Calculated results with some random noise added

Crystal  Symmetry  System  Theory  ΔE_m for migration in the (1 0 0) plane [eV]
HfO2  P21/c, No. 14  Li_i diffusion, monoclinic, q=+1  approximate DFT (r2SCAN)  0.83